{"compound": "Na3NbS4", "space_group": "P-43m", "system": "Nb on Na's site", "method": "ML-r²SCAN+rVV10 with HSE06 band edges", "remark": "further charges may be stable", "transition level above valence band (0/-1) [eV]": 3.44}
{"compound": "KBiTe2", "space_group": "R-3m", "system": "P_Te", "method": "ML-HSE06", "remark": "further charges may be stable", "transition level above valence band (0/-1) [eV]": 0.34}
{"compound": "RbNaLaTaO5", "space_group": "P4/nmm", "system": "O vacancy", "method": "ML-HSE06", "remark": "further charges may be stable", "transition level above valence band (0/-1) [eV]": 5.13}
{"compound": "ZnAl2S4 (zinc aluminum sulfide)", "space_group": "I-4", "system": "S_Zn", "method": "ML-r²SCAN+rVV10 with HSE06 band edges", "remark": "further charges may be stable", "transition level above valence band (0/-1) [eV]": 2.24}